Estimated by a model fitted to DFT

{"formula": "garnet YAG", "sg": "Ia-3d", "case": "Sn diffusing interstitially, neutral charge state", "xc": "surrogate HSE06", "migration barrier [eV]": 0.7}
{"formula": "4H-silicon carbide", "sg": "P63mc", "case": "vacancy-assisted diffusion of substitutional Bi on Si sites, 2+ charge state", "xc": "ML-predicted r2SCAN", "migration barrier [eV]": 6.4}
{"formula": "zinc-blende gallium arsenide", "sg": "F-43m", "case": "vacancy-assisted diffusion of substitutional Te on As sites, 4+ charge state", "xc": "surrogate HSE06", "migration barrier [eV]": 2.21}
{"formula": "θ-alumina", "sg": "C2/m", "case": "Cd diffusing interstitially, 2+ charge state", "xc": "estimated r2SCAN", "migration barrier [eV]": 0.84}